Surrogate-model predictions

Mo2C(110)/Cu(001) interface by surrogate r²SCAN+rVV10 (remark: this method has passed no lab check, and failed one on pairs that react) -> ideal work of separation 3.4 J m⁻²
P63/mmc PdTe(0001) on P-3m1 MgI2(0001) by surrogate r²SCAN+rVV10 (remark: this method failed a lab check: work of separation) -> ideal work of separation 0.45 J m⁻²
Ac(111)/Os(10-10) by surrogate r²SCAN+rVV10 -> ideal work of separation 3.86 J m⁻²
MnPt(110)/LiPb(11-20) by surrogate r²SCAN+rVV10 -> ideal work of separation 2.09 J m⁻²
Hf2Te(100)/cubic CdS(110) by surrogate r²SCAN+rVV10 (remark: this method failed a lab check: work of separation) -> ideal work of separation 1.32 J m⁻²
HfMo2(110)/LaPt2(100) by surrogate r²SCAN+rVV10 -> ideal work of separation 3.67 J m⁻²
Y2BiO2(101)/Ta2N(11-2-1) by surrogate r²SCAN+rVV10 -> ideal work of separation 1.82 J m⁻²
InGaSb2(001) [zincblende (100)]/AgGaSe2(101) by surrogate r²SCAN+rVV10 -> ideal work of separation 0.64 J m⁻²
Pd2Ge(10-10)/InSe(0001) [P-6m2] by surrogate r²SCAN+rVV10 (remark: this method failed a lab check: work of separation) -> ideal work of separation 0.77 J m⁻²
WC(11-20)/LaTaO4(001) by surrogate r²SCAN+rVV10 (remark: this method failed a lab check: work of separation) -> ideal work of separation 1.7 J m⁻²
RuAl(110)/NiFe2O4(100) [spinel (110)] by surrogate r²SCAN+rVV10 (remark: this method failed a lab check: work of separation) -> ideal work of separation 2.17 J m⁻²
CuAlSe2(101)/SrN6(113) by surrogate r²SCAN+rVV10 -> ideal work of separation 0.74 J m⁻²
Zr5Ge3(10-10)/OsAl2(001) by surrogate r²SCAN+rVV10 (remark: this method failed a lab check: work of separation) -> ideal work of separation 3.53 J m⁻²
LaMg2(110)/Ti5Se4(100) by surrogate r²SCAN+rVV10 -> ideal work of separation 1.16 J m⁻²
YAlO3(100)/Sr(111) interface by surrogate r²SCAN+rVV10 (remark: this method failed a lab check: a work of adhesion's change between two substrates) -> ideal work of separation 1.06 J m⁻²
Hf5Si3(10-10)/Ti2InN(0001) by surrogate r²SCAN+rVV10 -> ideal work of separation 4.45 J m⁻²